# Output of a DFT surrogate for materials that may not exist (not simulated directly)

ML-r2SCAN+rVV10 with HSE06 band edges run on K4CdAs2 [R-3m], K vacancy (remark: further charges may be stable) finished: charge-state transition level (1-/0) referenced to the VBM = 0.6 eV
an ML model of a dielectric-dependent hybrid+SOC run on PbTiO3/CaZrO3, coherently strained to (001)-oriented NdGaO3 (remark: this method failed a lab check) finished: CBO (CaZrO3 relative to PbTiO3) = 2.4 eV
ML-r2SCAN meta-GGA run on YRhGe2(013) surface [Immm, no. 71] finished: WF = 3.9 eV
ML-r2SCAN with HSE06 band edges run on Sr2GaVO6 [I4/m, no. 87], Pd dopant on a Ga site (remark: further charges may be stable) finished: charge-state transition level (1-/0) referenced to the VBM = 2.5 eV
ML-HSE06+SOC run on Si0.21875Ge0.75Sn0.03125/Si0.71875Ge0.1875Sn0.09375, coherently strained to (110)-oriented Si (remark: this method failed a lab check) finished: CBO (Si0.71875Ge0.1875Sn0.09375 relative to Si0.21875Ge0.75Sn0.03125) = -0.2 eV
ML-r2SCAN with hybrid band edges run on amorphous Zr0.6Mg0.4O1.6 on monolayer MoSe2 (remark: a learned potential made the glass; this method failed a lab check) finished: electron barrier height = 2.2 eV
ML-r2SCAN meta-GGA run on Si(111) contacted by SrVO3 finished: interfacial energy per unit area (γ_int) = -2.0 J/m2
ML-r2SCAN meta-GGA run on MoO2Cl2(20-1) surface [C2/m, no. 12] finished: r²SCAN adsorption energy of H = 0.1 eV
ML-r2SCAN meta-GGA run on MgRe2N4(10-11) surface [P63/mmc, no. 194], from the bulk band edges finished: VBM depth below vacuum = 4.5 eV
ML-r2SCAN meta-GGA run on RhSi on 4H-SiC(000-1) finished: interfacial energy per unit area (γ_int) = 1.8 J/m2
ML-r2SCAN meta-GGA run on InAlP2(001) contacted by PdGa5 finished: interfacial energy per unit area (γ_int) = 0.4 J/m2
ML-r2SCAN+D3 run on amorphous antimony-sulfur (72 at.% Sb and 28 at.% S) (remark: a learned potential made the glass) finished: predicted gap without tail states = 1.1 eV
ML-r2SCAN+rVV10 run on P4/nmm BiOF(001) on Fm-3m RbI(100) (remark: this method failed a lab check) finished: work of separation = 0.3 J/m2
ML-r2SCAN+rVV10 run on WAu3(0001) surface [P63/mmc, no. 194] finished: WF = 5.1 eV
ML-r2SCAN+rVV10 run on MoP2(111)/ZnIn2Se4(100) junction (remark: this method failed a lab check) finished: work of separation = 0.9 J/m2
ML-r2SCAN+rVV10 run on amorphous (B0.56Al0.44)2O3 (remark: a learned potential made the glass) finished: mass per unit volume = 2.4 g/cm^3
ML-r2SCAN meta-GGA run on Ta6BN5 [C2/m] finished: ρ(300 K) = 30 micro-ohm cm
ML-r2SCAN meta-GGA run on Ra4HfTi2O10(001) surface [P21, no. 4] finished: r²SCAN adsorption energy of H = 0.4 eV
ML-r2SCAN meta-GGA run on MgHf9Zn2 [P4/mmm, no. 123] finished: bulk modulus K = 101 GPa
ML-r2SCAN+rVV10 with HSE06 band edges run on ML InSe contacted by RuAl(110) (remark: this method failed a lab check) finished: electron injection barrier = 0.8 eV
ML-HSE06+D3 run on Al3In2P5 [I-42m, no. 121] finished: electronic dielectric constant = 7.9
ML-r2SCAN meta-GGA run on Sr2PdIn5 [Cmcm, no. 63] finished: predicted Eg = 0.0 eV
ML-r2SCAN+rVV10 with HSE06 band edges run on ML h-BN contacted by TaC(100) (remark: this method failed a lab check) finished: electron injection barrier = 2.0 eV
ML-r2SCAN and HSE06 run on SrLa2Ga2O7 [P-1, no. 2] finished: total (electronic + ionic) dielectric constant = 21